Estimates for ideal, clean interfaces

| formula | functional | remark | W_sep [J/m^2] |
|---|---|---|---|
| R-3m B6O(0001) on P42/mnm MgF2(101) | ML-r²SCAN+rVV10 | - | 1.17 |
| hafnium disilicide (010) on top of Mg3NF3 (100) | ML-r²SCAN+rVV10 | this method failed a lab check: work of separation | 1.03 |
| bismuth (01-12) on top of NiSi3P4 (100) | ML-r²SCAN+rVV10 | this method failed a lab check: work of separation | 0.72 |
| I-4 Ni3P(110) on Pnnm NiSb2(010) | ML-r²SCAN+rVV10 | - | 1.68 |
| C2/m Ni3Sn4(001) on Im-3m Na(100) | ML-r²SCAN+rVV10 | - | 1.02 |
| nickel germanide (001) on top of HoMg (100) | ML-r²SCAN+rVV10 | - | 2.98 |
| ε-GaSe (0001) on top of Ag2SiS3 (10-1) | ML-r²SCAN+rVV10 | - | 0.24 |
| NbRu (101) on top of tungsten diphosphide (010) | ML-r²SCAN+rVV10 | - | 3.18 |